Properties predicted by machine learning for real and hypothetical materials (not first-principles results):

Calculations on cubic Ni2 O15 P5 [No. 225] with ML-r2SCAN+U yield an intraband plasma frequency of 0.5 eV. With ML-DFT-r2SCAN, we obtain for orthorhombic Co2 Fe2 Ge1 Si1 V2 [No. 25] an intraband plasma frequency of 2.0 eV. With ML-DFT-r2SCAN, we obtain for cubic Cu1 Mg1 Rh1 Zr1 [No. 216] an intraband plasma frequency of 5.0 eV. With ML-DFT-r2SCAN, we obtain for monoclinic B1 H5 La2 [No. 3] an intraband plasma frequency of 1.7 eV.